Estimates, from a fitted model

# ML-estimated lattice constant a [ångströms]; ML-estimated formation enthalpy per atom [eV/atom]
GaLa3NiO7 (P6_3, hexagonal) | 8.09 -3.04
Mo0.87Fe0.13 (Im-3m, cubic) | 4.731 0.03
Co2GeS4 (Fd-3m, cubic) | 8.66 -0.52
Y2CoO4 (I4/mmm, tetragonal) | 4.280 -3.12
SmH4O2 (I41/amd) | 7.24 -1.54
RbNaTeH6O6 (P31c, trigonal) | 7.45 -1.28
Sc2Ge2O7 (P41212) | 7.67 -2.88
Er4NiAl (F-43m, cubic) | 11.30 -0.39